Estimated by a model fitted to DFT

I4/m Ti4O5(001) on Fm-3m ZrN(100) by ML-estimated r2SCAN+rVV10 → work of separation 2.02 J/m²
R-3m Pt2Te3(0001) on Pm-3m ScPd3(110) by ML-estimated r2SCAN+rVV10 → work of separation 1.73 J/m²
hexagonal NbN (10-10) covered by NbSe2 (0001) by ML-estimated r2SCAN+rVV10 → work of separation 0.6 J/m²
ZnGa2S4 (100) covered by Pt (100) by ML-estimated r2SCAN+rVV10 (remark: this method failed a lab check: work of separation) → work of separation 1.93 J/m²
Pnma ZrPtGe(100) on Pnnm FeAs2(010) by ML-estimated r2SCAN+rVV10 (remark: this method failed a lab check: work of separation) → work of separation 3.06 J/m²
P4/mmm MnGa(001) on P42/n Zr3Si(100) by ML-estimated r2SCAN+rVV10 → work of separation 3.51 J/m²
YPO4 (110) covered by Ta3B2 (100) by ML-estimated r2SCAN+rVV10 (remark: this method failed a lab check: work of separation) → work of separation 1.31 J/m²
Pm-3m LaCd(100) on Fm-3m Cu(111) by ML-estimated r2SCAN+rVV10 → work of separation 2.56 J/m²
Sr4P2O (101) covered by NbAs2 (20-1) by ML-estimated r2SCAN+rVV10 (remark: this method failed a lab check: work of separation) → work of separation 1.09 J/m²
W(110) on WO3(001) (monoclinic tungsten trioxide structure) by ML-estimated r2SCAN+rVV10 (remark: this method failed a lab check: a work of adhesion's change between two substrates) → work of separation 1.65 J/m²
cubic ZnS (110) covered by ZrSe3 (001) by ML-estimated r2SCAN+rVV10 → work of separation 0.34 J/m²
AgScO2 (0001) covered by AuSn (10-10) by ML-estimated r2SCAN+rVV10 (remark: this method failed a lab check: work of separation) → work of separation 2.19 J/m²
SrSb2O6 (10-11) covered by VTc (110) by ML-estimated r2SCAN+rVV10 (remark: this method failed a lab check: work of separation) → work of separation 2.84 J/m²
Tl2O (0001) covered by Ba2ZnN2 (110) by ML-estimated r2SCAN+rVV10 → work of separation 0.54 J/m²
FeP2 (010) covered by ZnSiN2 (010) by ML-estimated r2SCAN+rVV10 → work of separation 2.42 J/m²
Co-terminated CoSi (111) covered by Nb (110) by ML-estimated r2SCAN+rVV10 (remark: this method has passed no lab check, and failed one on pairs that react) → work of separation 4.27 J/m²